Al in P63/mmc, No. 194, dilute Cr impurity by ML-DFT (r2SCAN) -> solution energy referenced to the solute's elemental chemical potential -0.2 eV
Cs3NaAg2As2 in Pm, No. 6 by ML-r2SCAN+rVV10 -> hole mass 2.4 m₀
non-crystalline As13S46Si13Sn28 by ML-r2SCAN+rVV10 (remark: a learned potential made the glass) -> Young's modulus 23 GPa
Cu2HgSiSe3S in Cm, Mg on Cu's site by ML-hybrid DFT (HSE06) (remark: further charges may be stable) -> transition level ε(+/0) measured from the VBM 1.1 eV
trigonal CaMg2Sb2(0001)/cubic Ca2Nb2O7(110) by ML-r2SCAN+rVV10 (remark: this method failed a lab check) -> work of separation (WoS) 0.8 J/m2
Ni9Ge in Pmmm by ML-DFT (r2SCAN) -> average linear thermal expansion coefficient at room temperature 12 ppm/°C
Rb24SrCa3F32 in Fm-3m, No. 225 by ML-DFT (r2SCAN) -> conduction-band effective mass 0.5 m₀
AgZnIn3SbSe4 in C2 by ML-hybrid DFT (HSE06) -> predicted electronic band gap 0.1 eV
TiCa5C4 in C2/m by ML-DFT (r2SCAN) -> E_f -0.2 eV atom⁻¹
InAs/In0.25Al0.75As0.6875Sb0.3125 heterostructure on ZnTe(001) by ML-HSE06+SOC (remark: this method failed a lab check) -> conduction band offset Ec(In0.25Al0.75As0.6875Sb0.3125) − Ec(InAs) 1.1 eV
In0.875Al0.125P/In0.125Ga0.875As on GaAs(001) by ML-HSE06+SOC (remark: this method failed a lab check) -> valence band offset Ev(In0.875Al0.125P) − Ev(In0.125Ga0.875As) -0.5 eV
Y6Mg2Re3SiS9 in I4/mmm, No. 139, (112)-oriented surface by ML-DFT (r2SCAN) -> E_surf 0.9 J/m2
La5YNi2GeTe8 in Cmcm, No. 63, (010)-oriented surface by ML-r2SCAN+rVV10 -> WF 4.2 eV
orthorhombic TaB(010)/rhombohedral B6P(10-11) stack by ML-r2SCAN+rVV10 with HSE06 band edges (remark: this method failed a lab check) -> n-type SBH 1.4 eV
Sr6Hf5S16 in I4/mmm, No. 139, (001)-oriented surface by ML-r2SCAN+rVV10 -> E_surf 0.5 J/m2
non-crystalline Al0.91Ba0.09OxNy (N/(N+O) = 0.74) by ML-r2SCAN with HSE06's shift (remark: a learned potential made the glass; this method failed a lab check) -> predicted optical band gap Eg from the Tauc plot 3.8 eV
K2Ca2Si2O7 in C2/m, No. 12, potassium–calcium anti-site defect pair, charge: 0 by ML-r2SCAN+U -> formation energy of a pair of neighbouring anti-site defects 1.3 eV
a-B18Ca40W42 by ML-DFT (r2SCAN) (remark: a learned potential made the glass) -> formation energy E_f 0.3 eV atom⁻¹
non-crystalline Si0.72B0.28OxNy (N/(N+O) = 0.22) by ML-r2SCAN+rVV10 (remark: a learned potential made the glass) -> Young's modulus 78 GPa
β-Al1.25In0.5Ga0.25O3/β-Al0.5In0.5GaO3 heterostructure on β-Al1.25In0.25Ga0.5O3(−201) by an ML model of a dielectric-dependent hybrid+SOC (remark: this method failed a lab check) -> conduction band offset Ec(β-Al0.5In0.5GaO3) − Ec(β-Al1.25In0.5Ga0.25O3) -0.5 eV
Ba2Na2Li3MnTcH12 in P21, No. 4 by ML-DFT (r2SCAN) (remark: without LO-TO splitting) -> highest-frequency Γ mode without LO–TO splitting 1610 cm⁻¹
Ba26TmO26N in Fm-3m, No. 225, (110)-oriented surface, from the bulk band edges by ML-DFT (r2SCAN) (remark: 4f levels left out) -> ionisation energy 2.1 eV
YPd2In4 in P4/mmm, No. 123 by ML-r2SCAN, quasi-harmonic to first order -> average linear CTE at room temperature (r2SCAN) 15 ppm/°C
Ba3Fe2O5 in Immm, No. 71 by ML-r2SCAN+U and HSE06 -> high-frequency dielectric constant 4.6
Cs2RbTiF6 in P-1, No. 2 by ML-DFT (r2SCAN) -> predicted electronic band gap 1.0 eV
Ba2GeO3 in Immm, No. 71 by ML-r2SCAN+rVV10 -> hole mass 0.7 m₀
Y2Hf3Mn3N8 in Pbcm, No. 57 by ML-DFT (r2SCAN) -> conduction-band effective mass 0.9 m₀
Rb3Mo2O6F3 in P63/mmc, No. 194 by ML-hybrid DFT (HSE06) -> high-frequency dielectric constant 2.6
non-crystalline Al0.86Ca0.14OxNy (N/(N+O) = 0.41) by ML-DFT (r2SCAN) (remark: a learned potential made the glass) -> static dielectric constant 10
ordered MgTe0.8Se0.2 in P3m1, No. 156, neutral Se vacancy (V_Se), Se-rich limit by ML-r2SCAN+rVV10 -> E_f 4.4 eV
Mg2PaN3 in C2/m, No. 12 by ML-DFT (r2SCAN) -> r2SCAN electronic dielectric constant 6.7
K2TlRh3F12 in R-3m, No. 166, (10-11)-oriented surface by ML-DFT (r2SCAN) -> E_surf 0.5 J/m2